ML estimates for possibly hypothetical materials (not simulated directly):

We ran ML-r²SCAN on Zn<sub>4</sub>Ti<sub>5</sub>Au in P4/mmm and found that its ε″ (interband, 2 eV) is 18.9. When ordered LaAg<sub>2</sub>In<sub>0.5</sub>Al<sub>1.5</sub> in P-4m2 is calculated with ML-r²SCAN, the ε″ (interband, 2 eV) is 13.2. When Zr<sub>3</sub>P in I-4 is calculated with ML-r²SCAN, the ε″ (interband, 2 eV) is 23.1. We ran ML-r²SCAN on InIrPt2W in I4/m and found that its ε″ (interband, 2 eV) is 28.6. When Nb<sub>2</sub>HfScC<sub>4</sub> in R3m is calculated with ML-r²SCAN, the ε″ (interband, 2 eV) is 14.7. We ran ML-r²SCAN+rVV10 on Pt<sub>2</sub>CuZrSrBa in P-42m and found that its ε″ (interband, 2 eV) is 12.3. When V<sub>9</sub>Al<sub>11</sub>Mn<sub>4</sub>Ba<sub>3</sub> in C2/m is calculated with ML-r²SCAN, the ε″ (interband, 2 eV) is 20.9. We ran ML-r²SCAN on ReZn3 in Pm-3m and found that its ε″ (interband, 2 eV) is 10.6. When Au<sub>8</sub>Ag<sub>4</sub>Ga<sub>6</sub>Ce<sub>3</sub>La<sub>3</sub> in I4/mmm is calculated with ML-r²SCAN, the ε″ (interband, 2 eV) is 16.1. We ran ML-r²SCAN on MoTi<sub>2</sub>C<sub>3</sub> in P-3m1 and found that its ε″ (interband, 2 eV) is 12.8. When Sb2CuGa in Cmcm is calculated with ML-r²SCAN, the ε″ (interband, 2 eV) is 23.8. We ran ML-r²SCAN on Cr<sub>2</sub>TaV in Fm-3m and found that its ε″ (interband, 2 eV) is 22.8. We ran ML-r²SCAN on NiHf<sub>4</sub>As in I422 and found that its ε″ (interband, 2 eV) is 16.6. When Co2Pt2Cu in C2/m is calculated with ML-r²SCAN, the ε″ (interband, 2 eV) is 24.2. We ran ML-r²SCAN on YNiZn in P-62m and found that its ε″ (interband, 2 eV) is 17.6. We ran ML-r²SCAN on calcium tetraboride in P4/mbm and found that its ε″ (interband, 2 eV) is 6.21. When BaNi5Al4 in P4/mmm is calculated with ML-r²SCAN, the ε″ (interband, 2 eV) is 11.6. When Au<sub>2</sub>Cu<sub>4</sub>La<sub>3</sub> in C2/m is calculated with ML-r²SCAN, the ε″ (interband, 2 eV) is 6.55. We ran ML-r²SCAN on Ir<sub>2</sub>Sr<sub>4</sub>Ge in I-42d and found that its ε″ (interband, 2 eV) is 14.7. When GaAg<sub>2</sub>GeSe<sub>4</sub> in I-4 is calculated with ML-r²SCAN+rVV10, the ε″ (interband, 2 eV) is 3.51. When AsCu<sub>4</sub>Pt<sub>4</sub> in P1 is calculated with ML-r²SCAN, the ε″ (interband, 2 eV) is 21.9. When Y3IrAl in Pnma is calculated with ML-r²SCAN, the ε″ (interband, 2 eV) is 16.7. We ran ML-r²SCAN on Pt<sub>2</sub>CsSi<sub>2</sub> in Fmmm and found that its ε″ (interband, 2 eV) is 7.9. We ran ML-r²SCAN on AlLaSi in Pnma and found that its ε″ (interband, 2 eV) is 19.7. When thulium monotelluride in P-6m2 is calculated with ML-r²SCAN, the ε″ (interband, 2 eV) is 7.3. When Sn<sub>2</sub>Pt in P2<sub>1</sub>/c is calculated with ML-r²SCAN, the ε″ (interband, 2 eV) is 15.5. We ran ML-r²SCAN+rVV10 on Cr<sub>4</sub>NaTeAs<sub>3</sub> in P4/mmm and found that its ε″ (interband, 2 eV) is 8.1. When Al<sub>2</sub>Pd<sub>9</sub>Mo in I4<sub>1</sub>/amd is calculated with ML-r²SCAN, the ε″ (interband, 2 eV) is 34.2. When Ga<sub>4</sub>ZnRh<sub>3</sub>Sr<sub>2</sub> in P-4m2 is calculated with ML-r²SCAN, the ε″ (interband, 2 eV) is 13.0. We ran ML-r²SCAN+rVV10 on Sr3Pd2Bi7 in Cmmm and found that its ε″ (interband, 2 eV) is 15.4. We ran ML-r²SCAN on LaGe<sub>3</sub>Rh<sub>4</sub>O<sub>12</sub> in P4mm and found that its ε″ (interband, 2 eV) is 2.45. When In5Ru6Ge in Immm is calculated with ML-r²SCAN, the ε″ (interband, 2 eV) is 12.7.